Estimated by a model fitted to DFT

Crystal & Method & Remark & Separation work [J/m2] \\
\hline
Pd$_3$Sn(111) [Pm$\bar{3}$m]/La$_4$Ti$_3$O$_{12}$(0001) [R$\bar{3}$] interface & estimated r²SCAN+rVV10 & this method failed a lab check: work of separation & 1.01 \\